Formula	Symmetry	Case	Functional	Remark	Result
Ca1 Pd1 Te1	Cmme, no. 67	-	ML-r²SCAN	-	estimated energy gap 0.06 eV
Mn3ZnGe2	Ibam	(010) surface	ML-r²SCAN	-	E_ads(H) from r2SCAN 0.20 eV
(001)-oriented Cl3 Cs1 F1 Ga1 O3 S1 surface	P1̄, no. 2	-	ML-r2SCAN+rVV10	-	IP 7.56 eV
amorphous Sb84Al16 oxide	-	-	ML-r²SCAN	a learned potential made the glass	formation energy E_f -1.95 eV/atom
CdZnTe₂(110)/VNi₂ interface	-	-	ML-r²SCAN	-	γ_int 1.24 J/m²
CaY2HfSe6	Pmn21	-	ML-r2SCAN+rVV10	-	G 30.7 GPa
Ca2 Ni1 Pt1 Si2	P4/mmm, no. 123	-	ML-r²SCAN	-	enthalpy of formation -0.78 eV/atom
Cs6 Pt1 Se2	R3̄, no. 148	-	ML-r2SCAN+rVV10	-	enthalpy of formation -0.86 eV/atom
a-Sn₃₀Ge₆₂As₈ (at.%)	-	-	ML-r2SCAN+rVV10	a learned potential made the glass	elastic modulus 63 GPa
Al3 Co1	I4/mmm, no. 139	paired Al-on-Co and Co-on-Al antisites, charge: 0	ML-r²SCAN	-	antisite pair formation energy (nearby sites) 1.64 eV
As4 Cd1 Mg4 Zn1	I4₁/a, no. 88	V(Mg), optimal growth conditions for forming the defect	ML-r2SCAN with HSE06 band edges	further charges may be stable	defect formation enthalpy with the Fermi energy at midgap 0.81 eV
CdTe/Zn₀.₅Hg₀.₅Te interface (substrate: CdTe(001))	-	-	ML-HSE06+SOC	this method failed a lab check	ΔEv (CdTe relative to Hg₀.₅Zn₀.₅Te) -0.35 eV
amorphous As9S91	-	-	ML-r2SCAN+D3	a learned potential made the glass	estimated electronic band gap ignoring tail states 2.42 eV
S1 Se1 Sn2	P2₁/m, no. 11	Ga(Sn)	ML-r2SCAN+rVV10 with HSE06 band edges	further charges may be stable	(0/−) thermodynamic transition level above the valence band edge 0.26 eV
(114)-oriented Pd2 Ta1 surface	I4/mmm, no. 139	-	ML-r²SCAN	-	WF 4.45 eV
1L-WSe₂ on a TiC(100) electrode	-	-	ML-r2SCAN+rVV10	-	unrelaxed interfacial cleavage energy 0.43 J/m²
V₃Tc in contact with amorphous HfSiO₄	-	-	ML-r²SCAN	a learned potential made the glass	work of separation with slabs frozen at the interface geometry 2.10 J/m²
a-(SiO₂)₀.₆₄₉(Ta₂O₅)₀.₁₇₆(Y₂O₃)₀.₁₇₆	-	-	an ML model of a learned potential	-	mass per unit volume 4.48 g/cm^3
Fe10 Ga5 In18 Mn3	C2/m, no. 12	-	ML-r²SCAN	-	Drude plasma energy ħΩ_p 2.66 eV
a-As₄₅Sb₂₉Te₂₆ (at.%)	-	-	ML-r2SCAN+rVV10	a learned potential made the glass	elastic modulus 26.6 GPa
Al2 C9 Hf1 Sr3	P3̄m1, no. 164	-	ML-HSE06	-	estimated energy gap 0.00 eV
Sr6Co12Rh10Au	P4/nmm	-	ML-r²SCAN	-	incompressibility 85 GPa
BaGe₀.₅Ti₀.₅O₃/SrTiO₃ interface (substrate: AgTa₀.₂₅Nb₀.₇₅O₃(001))	-	-	an ML model of a dielectric-dependent hybrid+SOC	this method failed a lab check	ΔEc (SrTiO₃ relative to BaTi₀.₅Ge₀.₅O₃) -0.81 eV
Ca3SeO6	R-3	-	ML-r²SCAN	-	average electron effective mass 0.75 mₑ